Ca4SbAsO (space group I4mm, tetragonal), at T = 300 K by ML-r²SCAN => lattice thermal conductivity κ_pure of isotopically pure material 3.16 W/(m K)
Sc3RhS6 (space group Cmc21) by ML-r²SCAN+rVV10 => directionally averaged lattice thermal conductivity κ_l at room temperature for a monoisotopic composition (Peierls–Boltzmann equation, r2SCAN) 2.54 W/(m K)
LaSeO3Cl (space group Pnma, orthorhombic), at T = 300 K by ML-r²SCAN => lattice thermal conductivity κ_pure of isotopically pure material 1.39 W/(m K)
W2Mo3Ba10O25 (space group Pnma, orthorhombic) by ML-r²SCAN => directionally averaged lattice thermal conductivity κ_l at room temperature for a monoisotopic composition (Peierls–Boltzmann equation, r2SCAN) 0.98 W/(m K)
BiRb12As36P7 (space group Pbcm, orthorhombic), at T = 300 K by ML-r²SCAN+rVV10 => lattice thermal conductivity κ_pure of isotopically pure material 0.41 W/(m K)
Mn5Zn3O8 (space group P1, triclinic), at T = 300 K by ML-r²SCAN+U => lattice thermal conductivity κ_pure of isotopically pure material 14.1 W/(m K)
ScCaBa2P3 (space group I4_1/amd, tetragonal) by ML-r²SCAN => directionally averaged lattice thermal conductivity κ_l at room temperature for a monoisotopic composition (Peierls–Boltzmann equation, r2SCAN) 1.70 W/(m K)
ThGeO4 (space group C2/m), at 300 K by ML-r²SCAN+rVV10 => lattice thermal conductivity κ_pure of isotopically pure material 6.6 W/(m K)
Au9Sc7Y3RbS20 (space group P2_1, monoclinic), at T = 300 K by ML-r²SCAN => lattice thermal conductivity κ_pure of isotopically pure material 0.85 W/(m K)
Al2Ge5O13 (space group C2/c, monoclinic), at T = 300 K by ML-r²SCAN => lattice thermal conductivity κ_pure of isotopically pure material 23.8 W/(m K)
ScNd3Sr2Sb2O13 (space group P2_1/c, monoclinic), temperature: 300 by ML-r²SCAN => directionally averaged lattice thermal conductivity κ_l at room temperature for a monoisotopic composition (Peierls–Boltzmann equation, r2SCAN) 2.78 W/(m K)
MgCaBaP2 (space group Cmc2_1, orthorhombic), at T = 300 K by ML-r²SCAN+rVV10 => lattice thermal conductivity κ_pure of isotopically pure material 3.05 W/(m K)
W2Ba3O9 (space group C2/c, monoclinic) by ML-r²SCAN => directionally averaged lattice thermal conductivity κ_l at room temperature for a monoisotopic composition (Peierls–Boltzmann equation, r2SCAN) 1.43 W/(m K)
CaMo2O4 (space group P-1), temperature: 300 by ML-r²SCAN => directionally averaged lattice thermal conductivity κ_l at room temperature for a monoisotopic composition (Peierls–Boltzmann equation, r2SCAN) 16.9 W/(m K)
ZnMgS2 (space group I-42d, tetragonal), at T = 300 K by ML-r²SCAN => lattice thermal conductivity κ_pure of isotopically pure material 15.7 W/(m K)
MnMgSe2 (space group Pna2_1, orthorhombic), at T = 300 K by ML-r²SCAN => lattice thermal conductivity κ_pure of isotopically pure material 10.8 W/(m K)
Sr4Cr2PdSe7 (space group C2), at 300 K by ML-r²SCAN => lattice thermal conductivity κ_pure of isotopically pure material 0.72 W/(m K)
Cu2TlNaAs2S6 (space group P4cc, tetragonal), temperature: 300 by ML-r²SCAN => directionally averaged lattice thermal conductivity κ_l at room temperature for a monoisotopic composition (Peierls–Boltzmann equation, r2SCAN) 0.38 W/(m K)
AgGa3Al4MgCs2S13 (space group P3, trigonal) by ML-r²SCAN => directionally averaged lattice thermal conductivity κ_l at room temperature for a monoisotopic composition (Peierls–Boltzmann equation, r2SCAN) 1.09 W/(m K)
Na4GaAlTa2O10 (space group Cc), at 300 K by ML-r²SCAN => lattice thermal conductivity κ_pure of isotopically pure material 2.61 W/(m K)
Al4GeSnAs4 (space group P3m1, trigonal) by ML-r²SCAN => directionally averaged lattice thermal conductivity κ_l at room temperature for a monoisotopic composition (Peierls–Boltzmann equation, r2SCAN) 52 W/(m K)
Tb3MgAlS7 (space group P1), at 300 K by ML-r²SCAN => lattice thermal conductivity κ_pure of isotopically pure material 1.48 W/(m K)
MgF2 (space group P4_3, tetragonal) by ML-r²SCAN => directionally averaged lattice thermal conductivity κ_l at room temperature for a monoisotopic composition (Peierls–Boltzmann equation, r2SCAN) 11.0 W/(m K)
Hf2Yb2O7 (space group Fd-3m, cubic), at T = 300 K by ML-r²SCAN => lattice thermal conductivity κ_pure of isotopically pure material 2.44 W/(m K)